# Values estimated by a neural network (not calculations)

With ML-r²SCAN, we obtain for amorphous Zr40Ti36B15Nb9 (remark: a learned potential made the glass) a formation energy per atom (E_form) of -0.01 eV atom⁻¹.

Calculations on amorphous H61Si35C4 at 2.000 g/cm³ with ML-r2SCAN+rVV10 (remark: a learned potential made the glass) yield a formation energy per atom (E_form) of 0.13 eV atom⁻¹.

Calculations on amorphous Sc48Si14H38 (at.%, 1.772 g/cm3) with ML-r2SCAN+rVV10 (remark: a learned potential made the glass) yield a formation energy per atom (E_form) of -0.61 eV atom⁻¹.

With ML-r2SCAN+rVV10, we obtain for amorphous Ta2O5–BaO (42.9 mol% Ta2O5, 57.1 mol% BaO) (remark: a learned potential made the glass) a formation energy per atom (E_form) of -3.21 eV atom⁻¹.

Calculations on amorphous ZrO2–SiO2–Ta2O5 (88.2 mol% ZrO2, 9.2 mol% SiO2, 2.6 mol% Ta2O5) with ML-r2SCAN+rVV10 (remark: a learned potential made the glass) yield a formation energy per atom (E_form) of -3.57 eV atom⁻¹.

Calculations on amorphous Ta37H36Mo20C7 at 2.342 g/cm³ with ML-r2SCAN+rVV10 (remark: a learned potential made the glass) yield a formation energy per atom (E_form) of 0.05 eV atom⁻¹.

Calculations on amorphous Ge26Sn14Se60 with ML-r2SCAN+rVV10 (remark: a learned potential made the glass) yield a formation energy per atom (E_form) of -0.24 eV atom⁻¹.

With ML-r2SCAN+rVV10, we obtain for amorphous Zr56Fe39Hf5 oxide (remark: a learned potential made the glass) a formation energy per atom (E_form) of -3.19 eV atom⁻¹.

Calculations on amorphous ZrO2–Ta2O5–HfO2 (61.2 mol% ZrO2, 17.6 mol% Ta2O5, 21.2 mol% HfO2) with ML-r2SCAN+rVV10 (remark: a learned potential made the glass) yield a formation energy per atom (E_form) of -3.47 eV atom⁻¹.

Calculations on amorphous Co42Si36H22 (at.%, 2.512 g/cm3) with ML-r2SCAN+rVV10 (remark: a learned potential made the glass) yield a formation energy per atom (E_form) of 0.01 eV atom⁻¹.

Calculations on amorphous Ga19Ge19Te62 (at.%) with ML-r2SCAN+rVV10 (remark: a learned potential made the glass) yield a formation energy per atom (E_form) of -0.10 eV atom⁻¹.

Calculations on amorphous Al82Hf11Sr7 oxide with ML-r2SCAN+rVV10 (remark: a learned potential made the glass) yield a formation energy per atom (E_form) of -3.30 eV atom⁻¹.

Calculations on amorphous Si75Al17B8 oxide with ML-r2SCAN+rVV10 (remark: a learned potential made the glass) yield a formation energy per atom (E_form) of -2.95 eV atom⁻¹.

Calculations on amorphous W10As26Se64 (at.%) with ML-r2SCAN+rVV10 (remark: a learned potential made the glass) yield a formation energy per atom (E_form) of -0.15 eV atom⁻¹.

With ML-r2SCAN+rVV10, we obtain for amorphous Ga38In25Te37 (at.%) (remark: a learned potential made the glass) a formation energy per atom (E_form) of -0.17 eV atom⁻¹.

With ML-r2SCAN+rVV10, we obtain for amorphous In2O3–ZnO–ZrO2 (61.3 mol% In2O3, 30.6 mol% ZnO, 8.1 mol% ZrO2) (remark: a learned potential made the glass) a formation energy per atom (E_form) of -1.85 eV atom⁻¹.

Calculations on amorphous C58La42 oxide with ML-r2SCAN+rVV10 (remark: a learned potential made the glass) yield a formation energy per atom (E_form) of -2.97 eV atom⁻¹.

Calculations on amorphous Ti oxynitride with 6% N with ML-r2SCAN+rVV10 (remark: a learned potential made the glass) yield a formation energy per atom (E_form) of -3.16 eV atom⁻¹.

With ML-r2SCAN+rVV10, we obtain for amorphous BaO–B2O3–Al2O3 (73.4 mol% BaO, 22.8 mol% B2O3, 3.8 mol% Al2O3) (remark: a learned potential made the glass) a formation energy per atom (E_form) of -3.02 eV atom⁻¹.

Calculations on amorphous Al2O3-Y2O3 (molar ratio 88:12) with ML-r2SCAN+rVV10 (remark: a learned potential made the glass) yield a formation energy per atom (E_form) of -3.31 eV atom⁻¹.

Calculations on amorphous Si81H7N7C5 at 2.099 g/cm³ with ML-r2SCAN+rVV10 (remark: a learned potential made the glass) yield a formation energy per atom (E_form) of 0.17 eV atom⁻¹.

Calculations on amorphous Lu47Zr32Hf21 oxide with ML-r2SCAN+rVV10 (remark: a learned potential made the glass) yield a formation energy per atom (E_form) of -3.74 eV atom⁻¹.

With ML-r2SCAN+rVV10, we obtain for amorphous C69Zr31 at 2.207 g/cm³ (remark: a learned potential made the glass) a formation energy per atom (E_form) of -0.07 eV atom⁻¹.

With ML-r2SCAN+rVV10, we obtain for amorphous Ge9As31Se60 (at.%) (remark: a learned potential made the glass) a formation energy per atom (E_form) of -0.08 eV atom⁻¹.